Machine-learning estimates, not calculations

monoclinic HfO2 [P21/c], Al occupying one Hf site and interstitial Mn side by side | ML-estimated HSE06 | neutral-state association energy: 3.85 eV